Estimated by a model fitted to DFT

compound  case  functional  association energy (Se_O^× + V_Hf^× -> (Se_O–V_Hf)^×, positive = bound) [eV]
baddeleyite-type HfO2  Se_O–V_Hf  estimated hybrid DFT (HSE06)  5.86